Approximate values from a learned model for known or invented materials:

When P-3m1 MgBr2(0001) on I4/mcm CaTe2(100) is calculated with ML-r2SCAN+rVV10 (remark: this method failed a lab check), the work of separation W_sep is 0.17 J m-2.

When Fm-3m Na2O(111) on Aem2 Bi2TeO5(100) is calculated with ML-r2SCAN+rVV10 (remark: this method failed a lab check), the work of separation W_sep is 0.66 J m-2.

When ThN(111) [Fm-3m]/BP(111)B [F-43m] is calculated with ML-r2SCAN+rVV10 (remark: this method failed a lab check), the work of separation W_sep is 3.53 J m-2.

When Fm-3m YP(100) on Ibam Na3AgO2(110) is calculated with ML-r2SCAN+rVV10 (remark: this method failed a lab check), the work of separation W_sep is 1.11 J m-2.

When NiSb(10-10) [P63/mmc]/MoO3(100) [Pnma] is calculated with ML-r2SCAN+rVV10 (remark: this method failed a lab check), the work of separation W_sep is 0.29 J m-2.

We ran ML-r2SCAN+rVV10 on GaGeTe(0001) [R-3m]/TiO2(110) [P42/mnm] (remark: this method failed a lab check) and found that its work of separation W_sep is 0.27 J m-2.

We ran ML-r2SCAN+rVV10 on CuAl(11-2) [C2/m]/AlAs(100) [F-43m] (remark: this method failed a lab check) and found that its work of separation W_sep is 1.73 J m-2.

We ran ML-r2SCAN+rVV10 on W(110) [Im-3m]/Bi(01-12) [R-3m] (remark: this method failed a lab check) and found that its work of separation W_sep is 2.24 J m-2.

When P42/nmc HfO2(001) on C2/c Ba2ZnO3(001) is calculated with ML-r2SCAN+rVV10 (remark: this method failed a lab check), the work of separation W_sep is 1.46 J m-2.

We ran ML-r2SCAN+rVV10 on B6As(0001) [R-3m]/4H SiC(0001)A, coincidence cell 2 (remark: this method failed a lab check) and found that its work of separation W_sep is 4.60 J m-2.

We ran ML-r2SCAN+rVV10 on F-43m SiGe(110) on Cmce P(010) (remark: this method failed a lab check) and found that its work of separation W_sep is 0.70 J m-2.

We ran ML-r2SCAN+rVV10 on NiTe2(0001) [P-3m1]/SiS2(110) [Ibam] (remark: this method failed a lab check) and found that its work of separation W_sep is 0.18 J m-2.

We ran ML-r2SCAN+rVV10 on NbPd3(001) [I4/mmm]/Ag2BaGeS4(001) [I-42m] (remark: this method failed a lab check) and found that its work of separation W_sep is 2.19 J m-2.

When Sb2Te3(0001) [R-3m]/Sb2TeSe2(0001) [R3m] is calculated with ML-r2SCAN+rVV10 (remark: this method failed a lab check), the work of separation W_sep is 0.31 J m-2.

We ran ML-r2SCAN+rVV10 on Fd-3m MgCu2(110) on P-4m2 InGaSb2(001) [zincblende (100)] (remark: this method failed a lab check) and found that its work of separation W_sep is 1.71 J m-2.

We ran ML-r2SCAN+rVV10 on TiRu(110) [Pm-3m]/Mo5Si3(101) [I4/mcm] (remark: this method failed a lab check) and found that its work of separation W_sep is 4.74 J m-2.

When Y3Ge4(001) [Cmcm]/Bi2TeO6(010) [Cmce] is calculated with ML-r2SCAN+rVV10 (remark: this method failed a lab check), the work of separation W_sep is 3.27 J m-2.

We ran ML-r2SCAN+rVV10 on P63/mmc InGaO3(0001) on P-4m2 AlInP2(112) [zincblende (110)] (remark: this method failed a lab check) and found that its work of separation W_sep is 1.36 J m-2.

When MgF2(101) [P42/mnm]/ZrO2(001) [P42/nmc] is calculated with ML-r2SCAN+rVV10 (remark: this method failed a lab check), the work of separation W_sep is 1.82 J m-2.

We ran ML-r2SCAN+rVV10 on Cu2HgGeS4(103) [I-42m]/Li3Sb(100) [Fm-3m] (remark: this method failed a lab check) and found that its work of separation W_sep is 1.28 J m-2.

When HfSi2(010) [Cmcm]/BaMoO3(100) [Pm-3m] is calculated with ML-r2SCAN+rVV10 (remark: this method failed a lab check), the work of separation W_sep is 2.74 J m-2.

When Cu3Au(111) [Pm-3m]/Cu3NbSe4(100) [P-43m] is calculated with ML-r2SCAN+rVV10 (remark: this method failed a lab check), the work of separation W_sep is 1.02 J m-2.

When W2C(010) [Pbcn]/HfZrO4(110) [P-1] [baddeleyite (110)] is calculated with ML-r2SCAN+rVV10 (remark: this method failed a lab check), the work of separation W_sep is 2.53 J m-2.

We ran ML-r2SCAN+rVV10 on P212121 KAs(010) on Fd-3m Si(111), fit 2 (remark: this method failed a lab check) and found that its work of separation W_sep is 1.07 J m-2.

When BeSe(110) [F-43m]/SrTiO3(110) [Pm-3m] is calculated with ML-r2SCAN+rVV10 (remark: this method failed a lab check), the work of separation W_sep is 1.37 J m-2.

We ran ML-r2SCAN+rVV10 on NiSi2(110) [Fm-3m]/SnO2(101) [P42/mnm] (remark: this method failed a lab check) and found that its work of separation W_sep is 2.02 J m-2.

When Pnma AlO2H(100) on Fm-3m CaF2(111) is calculated with ML-r2SCAN+rVV10 (remark: this method failed a lab check), the work of separation W_sep is 0.56 J m-2.

We ran ML-r2SCAN+rVV10 on NaTmS2(10-14) [R-3m]/SiGe(110) [F-43m] (remark: this method failed a lab check) and found that its work of separation W_sep is 0.69 J m-2.

We ran ML-r2SCAN+rVV10 on NiO(100) [Fm-3m]/SnF4(001) [I4/mmm] (remark: this method failed a lab check) and found that its work of separation W_sep is 0.45 J m-2.

When MoTe2(0001) [P63/mmc]/CaZn2As2(10-11) [P-3m1] is calculated with ML-r2SCAN+rVV10 (remark: this method failed a lab check), the work of separation W_sep is 0.40 J m-2.

We ran ML-r2SCAN+rVV10 on HgIn(10-14) [R-3m]/BeS(110) [F-43m], coincidence cell 2 (remark: this method failed a lab check) and found that its work of separation W_sep is 0.35 J m-2.

When MnGa(001) [P4/mmm]/Na3AgO2(011) [Ibam] is calculated with ML-r2SCAN+rVV10 (remark: this method failed a lab check), the work of separation W_sep is 1.59 J m-2.